Properties predicted by machine learning for materials that may not exist (not calculations):

ML-HSE06 run on SmGaO3 (110) surface [C2/c], from the bulk band edges (remark: 4f levels left out) finished: E_vac − E_VBM = 7.37 eV
ML-HSE06 run on RbK6(BO3)2F (100) surface [Pnma], from the bulk band edges finished: E_vac − E_VBM = 3.86 eV
ML-HSE06 run on Hf2MoO7 (111) surface [P-1], from the bulk band edges finished: E_vac − E_VBM = 8.39 eV
ML-r²SCAN+rVV10 run on MgZnTe2 [I-42d], (100) surface, from the bulk band edges finished: E_vac − E_VBM = 6.14 eV
ML-r2SCAN run on HfAl5CuS10 (010) surface [Aem2], from the bulk band edges finished: E_vac − E_VBM = 5.81 eV
ML-HSE06 run on lithium ditungstate (100) surface [P4_12_12], from the bulk band edges finished: E_vac − E_VBM = 8.69 eV
ML-r²SCAN+U run on Ba2MnP2O8(OH) [P2_1/m], (001) face, from the bulk band edges finished: E_vac − E_VBM = 5.77 eV
ML-r²SCAN+rVV10 run on Na3Y3HfSe8 (10-11) surface [R-3m], from the bulk band edges finished: E_vac − E_VBM = 5.20 eV
ML-r2SCAN run on SrBCaTaO6 (001) surface [P-1], from the bulk band edges finished: E_vac − E_VBM = 5.32 eV
ML-HSE06 run on Sr10Ca5Ti2Mn4O18 (01-1) surface [P-1], from the bulk band edges finished: E_vac − E_VBM = 2.68 eV
ML-r2SCAN run on zirconium tungstate (11-1) surface [C2/c], from the bulk band edges finished: E_vac − E_VBM = 8.78 eV
ML-r2SCAN run on K5Li3Te7Se2 (10-1) surface [P1], from the bulk band edges finished: E_vac − E_VBM = 4.23 eV
ML-r2SCAN run on SrAl2ZrO6 (102) surface [P-1], from the bulk band edges finished: E_vac − E_VBM = 6.99 eV
ML-HSE06 run on LiMnVF6 (0001) surface [P321], from the bulk band edges finished: E_vac − E_VBM = 7.38 eV
ML-r²SCAN+rVV10 run on Ba3Al2P4 (001) surface [Pnma], from the bulk band edges finished: E_vac − E_VBM = 3.60 eV
ML-HSE06 run on AgCuInF6 (001) surface [C2/c], from the bulk band edges finished: E_vac − E_VBM = 7.29 eV